Please note that all values here are machine-learned estimates of the indicated method's results, not actual calculations or measurements. Some random noise has been added.

Based on ML-estimated HSE06, the defect-pair binding energy for a single As atom replacing S immediately neighbouring an extra F atom on the monolayer in monolayer MoS2 (remark: all defects neutral) is estimated at 2.0 eV.
The segregation energy (final minus initial energy as the dopant leaves the semiconductor interior for the best interface site) obtained with ML-estimated r2SCAN for a single Zn atom replacing Si at an interface site in the LaC2/Si(001) stack (remark: an idealized interface) is -1.17 eV.
For an overlayer of Ru(0001) on TaN(11-20) (ε-TaN structure) with Cl at 13.4 atoms per nm² at the buried interface (remark: this method has passed no lab check, and failed one on pairs that react), ML-estimated r2SCAN+rVV10 gives the work of separation (relaxed, with the impurity staying on whichever surface gives the lower energy) as 1.65 J/m².
Here the interstitial detachment energy (cost of moving the added interstitial far from the cluster, all species neutral) for a dopant-vacancy complex of composition S4V in Ge (Fd-3m) with one Zn atom in an interstitial position attached is given by ML-estimated HSE06 as about 1.54 eV.
We consider one N atom in an interstitial position trapped by a cluster of two Te substituted next to a vacancy in Si, for which the ML-estimated HSE06 interstitial detachment energy (cost of moving the added interstitial far from the cluster, all species neutral) is 2.6 eV.
We report the ML-estimated r2SCAN work of separation (relaxed separated slabs minus the joined interface, per unit area, with the impurity on its preferred side) for an interface holding C at an areal density of 7.3 nm^-2 between CuAu(101) and rhombohedral oxyfluoride-type YOF(0001) (remark: not checked against measurements) as 0.2 J/m².
Going by ML-estimated r2SCAN, the interface segregation energy (referenced to the dopant inside the semiconductor, negative if the best interface site attracts it) for the Zr interstitial where VN (rock salt) meets Si(110) (remark: an idealized interface) should be about -2.4 eV.
